Read every value below as a machine-learned estimate of what the stated method would give, not as a calculation or measurement. Some random noise has been added.

Based on ML-predicted r2SCAN, the energy of segregation (dopant at the optimal interface site minus dopant in the semiconductor) for amorphous Zn0.7Zr0.3O1.3 on Si(001) with Pd at an interstitial site at the interface (remark: an idealized interface; a learned potential made the glass) is estimated at about -0.83 eV.
What does ML-predicted r2SCAN give for the segregation energy (negative when the best interface site is more stable than a site inside the semiconductor) of a single Mn interstitial in the interfacial region of amorphous Ta0.8Zr0.2O2.4/SiGe3(001) (remark: an idealized interface; a learned potential made the glass)? -1.3 eV.
With ML-predicted r2SCAN, the minimum segregation energy (interface minus semiconductor interior, at the most favourable site) for an interstitial Sc atom sitting between the Pt3Pb film and the Si(001) surface (remark: an idealized interface) is about -2.5 eV.
ML-predicted r2SCAN predicts the segregation energy (final minus initial energy as the dopant leaves the semiconductor interior for the best interface site) for the YPt3 (relaxed from COD 1537937)/Ge(110) heterointerface hosting an extra Fe atom between lattice sites (remark: an idealized interface) to be -2.34 eV.
